Estimated by a model fitted to DFT

R-3m PtCoO2(01-12) on P6/mmm LaGa2(10-12) by surrogate r2SCAN+rVV10 → work of separation 2.33 J/m²